Q: What does ML-r2SCAN give for Ba8Zr3Ta4O24 (I4/mmm)?
A: The estimated least direct gap is 3.29 eV.

Q: What does ML-r²SCAN+rVV10 give for CdAs2Cl2 (P-3m1)?
A: The estimated least direct gap is 1.57 eV.

Task: estimate the ML-r²SCAN+U result for CuMo2O4 (Pmmn).
Answer: estimated least direct gap 0.97 eV

Task: estimate the ML-HSE06 result for ordered AlAs0.5P0.5 (R3m).
Answer: estimated least direct gap 2.50 eV